ML estimates for real and hypothetical materials (not simulated directly).

1. junction between β-Al1.5In0.5O3 and β-AlIn0.5Ga0.5O3, strained to β-AlGaO3 (−201): an ML model of a dielectric-dependent hybrid + SOC (remark: this method failed a lab check) valence band offset (β-Al1.5In0.5O3 relative to β-AlIn0.5Ga0.5O3) -0.3 eV
2. junction between β-Al1.25In0.5Ga0.25O3 and β-Al1.25In0.25Ga0.5O3, strained to β-In0.25Ga1.75O3 (−201): an ML model of a dielectric-dependent hybrid + SOC (remark: this method failed a lab check) valence band offset (β-Al1.25In0.5Ga0.25O3 relative to β-Al1.25In0.25Ga0.5O3) 0.2 eV
3. junction between LaGa0.75Sc0.25O3 and PbTiO3, strained to PrScO3 (001): an ML model of a dielectric-dependent hybrid + SOC (remark: this method failed a lab check) valence band offset (LaGa0.75Sc0.25O3 relative to PbTiO3) -1.1 eV
4. junction between β-Al0.5In0.25Ga1.25O3 and β-Al1.5Ga0.5O3, strained to β-Al0.75In0.25GaO3 (010): an ML model of a dielectric-dependent hybrid + SOC (remark: this method failed a lab check) valence band offset (β-Al0.5In0.25Ga1.25O3 relative to β-Al1.5Ga0.5O3) 0.2 eV
5. junction between CaZrO3 and K0.5Ag0.5NbO3, strained to La0.5Bi0.5Ga0.75In0.25O3 (001): an ML model of a dielectric-dependent hybrid + SOC (remark: this method failed a lab check) valence band offset (CaZrO3 relative to K0.5Ag0.5NbO3) -0.9 eV
6. junction between KTa0.75Sb0.25O3 and SrHf0.5Ti0.5O3, strained to NdScO3 (001): an ML model of a dielectric-dependent hybrid + SOC (remark: this method failed a lab check) valence band offset (KTa0.75Sb0.25O3 relative to SrHf0.5Ti0.5O3) -0.2 eV
7. junction between β-Al0.75In0.5Ga0.75O3 and β-Al0.75In0.25GaO3, strained to β-Ga2O3 (010): an ML model of a dielectric-dependent hybrid + SOC (remark: this method failed a lab check) valence band offset (β-Al0.75In0.5Ga0.75O3 relative to β-Al0.75In0.25GaO3) 0.0 eV
8. CaSn0.5Ge0.5O3/K0.5Na0.5SbO3 on BaTiO3(001): an ML model of a dielectric-dependent hybrid + SOC (remark: this method failed a lab check) valence band offset (CaSn0.5Ge0.5O3 relative to K0.5Na0.5SbO3) 0.0 eV